Machine-learning estimates, not calculations

{"formula": "low quartz (SiO2)", "case": "F_i-K_i pair", "xc": "surrogate HSE", "Eb (isolated defects minus complex) for Fermi energy at the conduction band edge [eV]": -0.13}
{"formula": "GaAs", "case": "W hopping between interstitial positions, q=+1", "xc": "surrogate HSE", "migration barrier [eV]": 1.18}
{"formula": "GaN", "case": "Nb_Ga-H_i pair", "xc": "ML-estimated HSE", "remark": "shallow levels aren't counted", "transition level (3+/+) above Ev [eV]": 1.54}
{"formula": "alpha-Al2O3", "sg": "R-3c, no. 167", "case": "Si_Al-Ni_i pair", "xc": "ML-estimated HSE", "remark": "shallow levels aren't counted", "transition level (-/3-) above Ev [eV]": 7.63}
{"formula": "bulk 2H-WSe2", "case": "As hopping between interstitial positions, q=-1", "xc": "surrogate r²SCAN", "migration barrier [eV]": 1.07}
{"formula": "rutile GeO2", "case": "B hopping between interstitial positions, q=+1", "xc": "surrogate r²SCAN", "migration barrier [eV]": 1.32}
{"formula": "hexagonal BN", "case": "Mo_B-Na_i pair", "xc": "ML-predicted HSE", "remark": "shallow levels aren't counted", "donor level (+/0) above Ev [eV]": 3.23}
{"formula": "monoclinic HfO2", "sg": "P21/c, no. 14", "case": "Ni_i-O_i pair", "xc": "ML-predicted HSE", "Eb (isolated defects minus complex) for Ni_i^{•••} + O_i^{×} ⇌ (Ni_i–O_i)^{•••} [eV]": 0.29}
{"formula": "diamond cubic Si", "sg": "Fd-3m", "case": "As on Si's site next to interstitial Mn", "xc": "ML-predicted HSE", "Eb (isolated defects minus complex) for neutral defects [eV]": 0.36}
{"formula": "bixbyite Y2O3", "case": "As hopping between interstitial positions, q=+5", "xc": "surrogate HSE", "migration barrier [eV]": 2.2}
{"formula": "HfZrO4", "sg": "Pc", "case": "In on Hf's site next to a vacancy of Hf, an ordered alloy", "xc": "estimated HSE", "Eb (isolated defects minus complex) for In_Hf′ + V_Hf′ ⇌ (In_Hf–V_Hf)′′ [eV]": 0.13}
{"formula": "LaAlO3", "sg": "R-3c", "case": "Sb migration by the interstitial mechanism, rhombohedral, charge +1", "xc": "surrogate HSE", "migration barrier [eV]": 1.1}
{"formula": "anatase TiO2", "sg": "I41/amd, no. 141", "case": "Te_O-H_i pair", "xc": "estimated HSE", "remark": "shallow levels aren't counted", "transition level (3+/+) above Ev [eV]": 1.94}
{"formula": "3C-SiC", "sg": "F-43m", "case": "B on Si's site next to Zn on Si's site", "xc": "surrogate HSE", "remark": "shallow levels aren't counted", "double acceptor level (-/2-) above Ev [eV]": 1.08}
{"formula": "monoclinic Ga2O3", "case": "V_Ga-V_Ga pair", "xc": "ML-HSE", "remark": "shallow levels aren't counted", "transition level (5-/6-) above Ev [eV]": 2.97}
{"formula": "m-ZrO2", "case": "Ba_Zr-Mo_Zr pair", "xc": "ML-HSE", "remark": "shallow levels aren't counted", "acceptor level (0/-) above Ev [eV]": 3.21}
{"formula": "bulk 2H-WS2", "case": "Si hopping between interstitial positions, q=0", "xc": "ML-r²SCAN", "migration barrier [eV]": 0.9}
{"formula": "GaP", "case": "In_Ga-V_P pair", "xc": "surrogate HSE", "remark": "shallow levels aren't counted", "double acceptor level (-/2-) above Ev [eV]": 2.01}
{"formula": "hexagonal La2O3", "case": "Si hopping between interstitial positions, q=-2", "xc": "ML-predicted r²SCAN", "migration barrier [eV]": 1.13}
{"formula": "fluorite CeO2", "case": "Be_i-Be_i pair", "xc": "ML-estimated HSE", "Eb (isolated defects minus complex) for Be_i^{×} + Be_i^{••} ⇌ (Be_i–Be_i)^{••} [eV]": 0.77}
{"formula": "α-SnO", "sg": "P4/nmm, no. 129", "case": "Mg_Sn-F_i pair", "xc": "ML-HSE", "remark": "shallow levels aren't counted", "acceptor level (0/-) above Ev [eV]": 0.11}
{"formula": "ZnGaInO4", "sg": "P2/m, no. 10", "case": "As_In-Hf_Ga pair, compositionally ordered alloy", "xc": "surrogate HSE", "Eb (isolated defects minus complex) for neutral defects [eV]": 0.31}
{"formula": "diamond (C)", "case": "B_C-Fe_i pair", "xc": "estimated HSE", "Eb (isolated defects minus complex) for B_C′ + Fe_i^{×} ⇌ (B_C–Fe_i)′ [eV]": 0.36}
{"formula": "rutile SnO2", "case": "In_Sn-Ni_i pair", "xc": "ML-predicted HSE", "Eb (isolated defects minus complex) for In_Sn′ + Ni_i^{•} ⇌ (In_Sn–Ni_i)^{×} [eV]": 0.74}
{"formula": "zinc-blende SiGe", "sg": "F-43m, no. 216", "case": "Au_Si-B_Si pair, compositionally ordered alloy", "xc": "ML-HSE", "remark": "shallow levels aren't counted", "donor level (+/0) above Ev [eV]": 0}
{"formula": "sinoite (Si2N2O)", "case": "F_O-S_N pair", "xc": "estimated HSE", "Eb (isolated defects minus complex) for Fermi energy at mid-gap [eV]": 0.29}
{"formula": "AlN", "case": "As_N-Si_N pair", "xc": "ML-predicted HSE", "remark": "shallow levels aren't counted", "transition level (5+/3+) above Ev [eV]": 0.01}
{"formula": "ZnO", "case": "Cr hopping between interstitial positions, q=+1", "xc": "estimated HSE", "migration barrier [eV]": 0.66}